Surrogate-model predictions

According to estimated r²SCAN+rVV10, R-3m KHoS2(10-11) on Fm-3m NaCl(100) has a work of separation of 0.28 J m⁻². At the estimated r²SCAN+rVV10 level, a film of Ca₄Bi₂O(001) [I4/mmm] on HgCdO₂(100) [C2/m] shows a work of separation of 1.15 J m⁻². At the estimated r²SCAN+rVV10 level, a film of TaIrTe₄(001) [Pmn2₁] on TaB(111) [Cmcm] shows a work of separation of 1.15 J m⁻². According to estimated r²SCAN+rVV10, Ir(111) in contact with rutile-type OsO₂(101) (remark: this method has passed no lab check, and failed one on pairs that react) has a work of separation of 2.53 J m⁻². According to estimated r²SCAN+rVV10, Pm-3m NbO(100) on Pm-3m CoAl(100) has a work of separation of 5.04 J m⁻². According to estimated r²SCAN+rVV10, F-43m TaRuSb(110) on Fm-3m Cs2ZrCl6(110) has a work of separation of 0.47 J m⁻². According to estimated r²SCAN+rVV10, a film of GaN(101̄0) [P6₃mc] on AgGaS₂(101) [I4̄2d] has a work of separation of 1.26 J m⁻². At the estimated r²SCAN+rVV10 level, a film of NdS(100) [Fm3̄m] on AgLaOS(001) [P4/nmm] (remark: this method failed a lab check: work of separation) shows a work of separation of 1.55 J m⁻².